Surrogate-model predictions (not calculations):

At the ML-r2SCAN level, HfNb₂Co₉ (R3̄m, #166) shows an estimated bandgap energy of 0.0 eV.